compound, symmetry, method, distance to the next valence band of its spin [eV]
UY2K2Se6, "Pm, monoclinic", ML-r2SCAN+rVV10, 0.05
GdSeBr, "P21/c, monoclinic", ML-r2SCAN+rVV10, 0.02